Estimated by a model fitted to DFT

[estimated r2SCAN+rVV10] Fm-3m PtSn2(110) on P6222 CrSi2(10-10) (remark: this method failed a lab check: work of separation): work of separation per unit area = 2.32 J/m2
[estimated r2SCAN+rVV10] Fd-3m YIr2(110) on I41md NbAs(001): work of separation per unit area = 4.47 J/m2
[estimated r2SCAN+rVV10] RbDyO2(10-14)/CuAlS2(110) interface: work of separation per unit area = 0.95 J/m2
[estimated r2SCAN+rVV10] Cd(0001)/tetragonal MoO2(100) interface: work of separation per unit area = 0.72 J/m2
[estimated r2SCAN+rVV10] P42/mnm IrO2(101) on P-3m1 Mg3Sb2(10-11) (remark: this method failed a lab check: work of separation): work of separation per unit area = 2.4 J/m2
[estimated r2SCAN+rVV10] Rb2CaH4(001)/SrS(100) interface: work of separation per unit area = 0.54 J/m2
[estimated r2SCAN+rVV10] HfMo2(100)/VRh3(100) interface: work of separation per unit area = 5.37 J/m2
[estimated r2SCAN+rVV10] TaRu(101)/ZrAl3(101) interface: work of separation per unit area = 3.64 J/m2
[estimated r2SCAN+rVV10] FeAl3Si2(001)/AlSb(110) interface (remark: this method failed a lab check: work of separation): work of separation per unit area = 1.46 J/m2
[estimated r2SCAN+rVV10] β-W(110)/LuMg(110) interface: work of separation per unit area = 3.73 J/m2
[estimated r2SCAN+rVV10] F-43m TiPtSn(110) on P42/mnm GeO2(110): work of separation per unit area = 1.88 J/m2
[estimated r2SCAN+rVV10] Co2FeAl(100)/Co2MnAl(111) interface: work of separation per unit area = 5.05 J/m2
[estimated r2SCAN+rVV10] InBr(110)/CaCN2(01-12) interface: work of separation per unit area = 0.37 J/m2
[estimated r2SCAN+rVV10] W2B(101)/Si(100) interface (remark: this method failed a lab check: work of separation): work of separation per unit area = 3.94 J/m2
[estimated r2SCAN+rVV10] Cd(0001)/Os(10-11) interface: work of separation per unit area = 2.98 J/m2
[estimated r2SCAN+rVV10] W2B(001)/ZnSb(100) interface (remark: this method failed a lab check: work of separation): work of separation per unit area = 3.11 J/m2
[estimated r2SCAN+rVV10] F-43m CdTe(100) on P4/nmm LaOBr(001): work of separation per unit area = 0.19 J/m2
[estimated r2SCAN+rVV10] P63/mcm Hf5Al3N(10-10) on Pm-3m Ti3AlN(110): work of separation per unit area = 3.69 J/m2
[estimated r2SCAN+rVV10] LaNi2(100)/HoTl(100) interface: work of separation per unit area = 2.85 J/m2
[estimated r2SCAN+rVV10] Pd3B(001)/Sc2Se3(001) interface (remark: this method failed a lab check: work of separation): work of separation per unit area = 1.3 J/m2
[estimated r2SCAN+rVV10] Os(0001) on TiSi(110) (remark: this method has passed no lab check, and failed one on pairs that react): interface separation energy = 4.15 J/m2
[estimated r2SCAN+rVV10] Cu(100)/Cu2ZnGeS4(001) interface (remark: this method failed a lab check: work of separation): work of separation per unit area = 1.25 J/m2
[estimated r2SCAN+rVV10] Ti(0001) on quartz-type SiO2(0001) (remark: this method failed a lab check: a work of adhesion's change between two substrates): interface separation energy = 0.44 J/m2
[estimated r2SCAN+rVV10] TiN(001) on CaSnO3(001) (remark: this method failed a lab check: a work of adhesion's change between two substrates): interface separation energy = 2.03 J/m2
[estimated r2SCAN+rVV10] Pm-3m TmIn3(111) on P-6m2 MoP(0001): work of separation per unit area = 3.62 J/m2
[estimated r2SCAN+rVV10] Sm2O2Se(01-11)/Bi2Se3O10(100) interface: work of separation per unit area = 0.83 J/m2
[estimated r2SCAN+rVV10] Fm-3m HfN(100) on P-3m1 MgCl2(0001) (remark: this method failed a lab check: work of separation): work of separation per unit area = 0.59 J/m2
[estimated r2SCAN+rVV10] Zr(0001) on KTaO3(110) (remark: this method failed a lab check: a work of adhesion's change between two substrates): interface separation energy = 2.25 J/m2
[estimated r2SCAN+rVV10] P4/mmm TiAl(101) on P63/mmc MoS2(0001) (remark: this method failed a lab check: work of separation): work of separation per unit area = 1.17 J/m2
[estimated r2SCAN+rVV10] WP2(111)/TiTe2(0001) interface: work of separation per unit area = 0.61 J/m2
[estimated r2SCAN+rVV10] C2/m NbAs2(001) on P63/mmc MnSb(10-10): work of separation per unit area = 1.89 J/m2
[estimated r2SCAN+rVV10] MoSi2(001)/AuI(001) interface (remark: this method failed a lab check: work of separation): work of separation per unit area = 0.73 J/m2